Approximate values from a learned model for possibly hypothetical materials

- amorphous Cr69Ti21Sb10 oxide: ML-r²SCAN+rVV10 (remark: a learned potential made the glass) Young's modulus 54 GPa